Estimates from a network trained on simulations for known or invented materials (not calculations):

Formula & Space group & Method & Surface energy per unit area [J/m2] \\
\hline
(0 1 0) Pd2AlSi2 surface & #71 & ML-r2SCAN meta-GGA & 1.03 \\
(0 0 1) SrY2Ti5Ni3Au2 surface & #111 & ML-r2SCAN meta-GGA & 0.55 \\
(3 1 0) Mn6AlCoBC2 surface & #71 & ML-r2SCAN meta-GGA & 1.95 \\
(1 1 4) Sc3RuAl2 surface & #123 & ML-r²SCAN+rVV10 & 1.90 \\